Surrogate-model predictions

zinc-blende AlAs, mobile interstitial Co [0] by ML-estimated r2SCAN -> kinetic barrier to long-range diffusion 0.42 eV